1. Sn(CO₃)₂ (1 0 1̄) [P2₁/c, No. 14]: an ML model of the study of adsorption in HSE06+D4 (starting from r2SCAN's structures) H* adsorption energy ΔE_ads (hybrid DFT, HSE06+D4) -0.17 eV
2. junction between MgS and GaP₀.₃₇₅As₀.₆₂₅, strained to InSb (001): ML-HSE06 + spin-orbit coupling (remark: this method failed a lab check) conduction band lineup (second layer measured from the first layer) -1.06 eV